Properties predicted by machine learning for real and hypothetical materials (not calculations):

P2_1/m MoTe2 (001) covered by I-4m2 KGa3 (112)
functional: ML-r²SCAN+rVV10
remark: this method failed a lab check
work of separation: 0.58 J/m²